crystal	space group	functional	remark	result
Tb<sub>6</sub>InGe<sub>3</sub>Se<sub>5</sub>	C2/c	ML-r2SCAN meta-GGA	-	resistivity at 300 K 52 μΩ cm
(310)-oriented Ca<sub>3</sub>CdTe<sub>4</sub> surface	P-43m	ML-r2SCAN+rVV10	-	surface energy 0.49 J/m2
Th<sub>2</sub>H<sub>7</sub>N<sub>7</sub>	P4bm	ML-r2SCAN+rVV10	-	hole mass 1.67 m_e
hexagonal AuSn(0001)/orthorhombic NbB(010), fit 3	-	ML-r2SCAN+rVV10	this method failed a lab check	work of separation 3.53 J/m²